# ML estimates for possibly hypothetical materials

ML-r2SCAN with HSE06 band edges predicts that a V$_\text{Pt}$ center in cubic ZrPtPb (F$\bar{4}$3m) (remark: further charges may be stable) has a transition level above valence band (+1/0) of 0.5 eV.
ML-r2SCAN with hybrid band edges gives amorphous Ca0.6Hf0.4O1.4 on monolayer MoSe2 (remark: a learned potential made the glass; this method failed a lab check) an electron barrier of 3.1 eV.
ML-r2SCAN gives NbNiZn (Pnma) a bulk modulus of 178 GPa.
ML-r2SCAN predicts that Mn5In2Fe3Ir10 (Cmmm) has a bulk modulus of 230 GPa.
an ML model of a calculation of effective masses (r2SCAN on HSE06+D3's structure, without spin-orbit coupling) gives monoclinic ScSi$_{3}$Ag$_{7}$Hg$_{3}$S$_{14}$ (Cc) a mean hole mass of 2.1 mₑ.
ML-r2SCAN predicts that a (001)-oriented surface of monoclinic Pb$_{3}$MnRu$_{4}$O$_{14}$ (C2) has a surface energy of 0.9 J/m².
ML-HSE06 gives CaLuZr2ScO8 (Pnma) an electronic permittivity of 4.2.
ML-HSE06 gives a Mo$_\text{i}$ center in monoclinic CuMo$_{3}$O$_{8}$ (P2$_{1}$/c) (remark: further charges may be stable) a transition level above valence band (0/-1) of 1.1 eV.
ML-r2SCAN predicts that a (131)-oriented surface of orthorhombic TiIn$_{2}$ (Cmmm) has an adsorption energy of O by r2SCAN of -2.2 eV.
ML-r2SCAN gives Zr2FeTe (P-1) a plasma frequency of 1.9 eV.
ML-r2SCAN+rVV10 gives bcc W (110) covered by ZrOS (100) (remark: this method failed a lab check) a work of separation of 2.8 J/m².
ML-r2SCAN+U gives a neutral V$_\text{O}$ center in cubic MnCd$_{2}$O$_{4}$ (Fd$\bar{3}$m) (O-rich) a formation energy of 2.6 eV.
ML-r2SCAN+U predicts that orthorhombic ThVO$_{3}$ (Pnma) has a predicted band gap of 2.0 eV.
ML-HSE06 gives RaCaTe2 (P63/mmc) a predicted band gap of 2.2 eV.
ML-r2SCAN on a learned potential's paths gives palladium vacancy (V$_\text{Pd}$) diffusion in orthorhombic La$_{2}$PdAs (Cmcm) (path: the easiest) a migration barrier of 1.2 eV.
ML-r2SCAN gives BiInO3 (P-3) a predicted band gap of 3.0 eV.